monoclinic Ag2MgZrO4 (#6)
functional: ML-hybrid DFT (HSE06)
predicted bandgap energy: 2.84 eV